Surrogate-model predictions

- P42/mnm GeO2(110) on P-4m2 InGaAs2(100) [zincblende (110)]: ML-r²SCAN+rVV10 work of separation 0.69 J/m²
- A15 W (111) on Pt (111): ML-r²SCAN+rVV10 work of separation 6.24 J/m²
- RbCl (100) on Ag₂SiO₃ (001): ML-r²SCAN+rVV10 work of separation 0.57 J/m²
- C2/m CuAl(001) on R-3m TlSbTe2(01-12): ML-r²SCAN+rVV10 (remark: this method failed a lab check: work of separation) work of separation 1.27 J/m²
- LaCd (100) on RbErS₂ (10-11): ML-r²SCAN+rVV10 (remark: this method failed a lab check: work of separation) work of separation 1.22 J/m²
- Pnma Ba3GeO(010) on F-43m BN(100): ML-r²SCAN+rVV10 work of separation 1.89 J/m²
- Fe (110)/lithium niobate-structured LiTaO₃ (11−20) interface: ML-r²SCAN+rVV10 (remark: this method failed a lab check: a work of adhesion's change between two substrates) work of separation 1.76 J/m²
- NbAu₂ (10-10) on AlInAs₂ (100) [zincblende (110)]: ML-r²SCAN+rVV10 (remark: this method failed a lab check: work of separation) work of separation 2.26 J/m²
- Pt₂Si₃ (0001) on KI (110): ML-r²SCAN+rVV10 (remark: this method failed a lab check: work of separation) work of separation 0.53 J/m²
- Ti₅Te₄ (110) on Po (100): ML-r²SCAN+rVV10 work of separation 0.55 J/m²
- InSe (0001) (P6₃/mmc) on PtS (100): ML-r²SCAN+rVV10 work of separation 0.67 J/m²
- PdS (001) on TiO₂ (100) (P4₂/mnm): ML-r²SCAN+rVV10 work of separation 0.52 J/m²
- Ti₂AlC (0001) on Sr₂NBr (10-14): ML-r²SCAN+rVV10 (remark: this method failed a lab check: work of separation) work of separation 0.92 J/m²
- KF (100) on LaOCl (001): ML-r²SCAN+rVV10 work of separation 0.2 J/m²
- ZrSi₂ (010) on Nb₃Au (100): ML-r²SCAN+rVV10 work of separation 4.89 J/m²
- Cu (111)/rock salt-structured TaC (001) interface: ML-r²SCAN+rVV10 (remark: this method has passed no lab check, and failed one on pairs that react) work of separation 2.5 J/m²
- ZrN (100) on Li₂AgSb (110): ML-r²SCAN+rVV10 (remark: this method failed a lab check: work of separation) work of separation 1.22 J/m²
- R-3m PtCoO2(01-12) on F-43m YNiSb(110): ML-r²SCAN+rVV10 (remark: this method failed a lab check: work of separation) work of separation 2.82 J/m²
- I41/amd MoB(001) on P6/mmm TaB2(0001): ML-r²SCAN+rVV10 work of separation 5.61 J/m²
- CaZn₂As₂ (0001) on t-ZrO₂ (100): ML-r²SCAN+rVV10 work of separation 1.19 J/m²
- Pd (110) on Ta₂Te₃ (20-1): ML-r²SCAN+rVV10 work of separation 1.64 J/m²
- Sc₂C (10-10) on Co₂FeAl (110): ML-r²SCAN+rVV10 work of separation 2.41 J/m²
- BAs (110) on Bi₂MgO₆ (100): ML-r²SCAN+rVV10 work of separation 3.97 J/m²
- P-3m1 Ag2F(01-11) on Pnma Ni2Si(001): ML-r²SCAN+rVV10 work of separation 1.95 J/m²
- Sr₃SnO (100) on CdF₂ (110): ML-r²SCAN+rVV10 (remark: this method failed a lab check: work of separation) work of separation 2.23 J/m²
- HfW₂ (100) on ScSi (111): ML-r²SCAN+rVV10 work of separation 4.01 J/m²
- Re (0001)/ZrO₂ (001) (baddeleyite type) interface: ML-r²SCAN+rVV10 (remark: this method failed a lab check: a work of adhesion's change between two substrates) work of separation 1.68 J/m²
- Lu (0001) on KYS₂ (0001): ML-r²SCAN+rVV10 (remark: this method failed a lab check: work of separation) work of separation 0.23 J/m²
- Ti₂AlN (10-10) on TmAu (110): ML-r²SCAN+rVV10 work of separation 1.87 J/m²
- K(110) on PtCoO2(11−20) (delafossite structure): ML-r²SCAN+rVV10 (remark: this method has passed no lab check, and failed one on pairs that react) work of separation 1.28 J/m²
- NbAu₂ (10-10) on ZrW₂ (110): ML-r²SCAN+rVV10 work of separation 5.6 J/m²
- CsGeI₃ (11-20) on CdSnP₂ (110): ML-r²SCAN+rVV10 work of separation 0.36 J/m²